Surrogate-model predictions (not first-principles results).

## LaH2 deposited on SiGe(001)
ML-r2SCAN with HSE06 band edges results
remark: this method failed a lab check
n-type Schottky barrier: 0.3 eV

## Be4B deposited on GaSb(001)
ML-r2SCAN with HSE06 band edges results
remark: this method failed a lab check
n-type Schottky barrier: 0.3 eV

## CuAl deposited on diamond(110)
ML-r2SCAN with HSE06 band edges results
remark: this method failed a lab check
n-type Schottky barrier: 4.4 eV

## Ta5Si3 deposited on ZnO(0001)
ML-r2SCAN with HSE06 band edges results
remark: this method failed a lab check
n-type Schottky barrier: -0.6 eV